Estimated by a model fitted to DFT

ML-estimated r2SCAN+rVV10 run on film of hexagonal Sc5Si3(10-10) on fcc Cu(111) finished: ideal work of separation (W_sep) = 3.1 J m-2